Estimates for ideal, clean interfaces

crystal & functional & work of separation (WoS) [J/m2] \\
\hline
I4/m Ti4O5(101) on R-3m Bi(0001) & ML-predicted r²SCAN+rVV10 & 1.68 \\